Predictions of a model fitted to DFT (not calculations).

Calculations on amorphous Si55Al32Ta8Sc5 oxynitride with 6% N with ML-r2SCAN (remark: a learned potential made the glass) yield a formation energy E_f of -2.87 eV per atom.